The numbers that follow are not calculations or measurements: all are machine-learned estimates of what the specified method would give. Some random noise has been added.

System: interstitial ruthenium at the Ge(111) face beneath a layer of ScIr2 (remark: an idealized interface); functional: surrogate r²SCAN; dopant segregation energy: -2.72 eV.
For an interstitial cobalt atom in the interfacial region of Y5Sn3 (relaxed from COD 1527516)/Si(001) (remark: an idealized interface), the minimum segregation energy (interface minus semiconductor interior, at the most favourable site) at the surrogate r²SCAN level of theory is -1.7 eV.
Evaluating the binding energy of the complex (neutral pair from neutral constituents, positive if bound) for a pair made of Cr replacing Zn and a Hf interstitial defect in zincblende zinc telluride with surrogate HSE gives about 1.7 eV.
The E<sub>bind</sub> for neutral defects (isolated defects minus complex) for a substitutional scandium impurity at the hafnium site neighboring a substitutional sodium impurity at the hafnium site in hafnon (hafnium orthosilicate), according to surrogate HSE, is -0.29 eV.
For a pair made of a B-on-Si substitution and an interstitial Pt atom (B_Si–Pt_i) in zinc-blende Si0.5Ge0.5 (F-43m, cubic, chemically ordered alloy), the surrogate HSE Eb (> 0 is attractive) for neutral pair from neutral constituents is 0.9 eV.
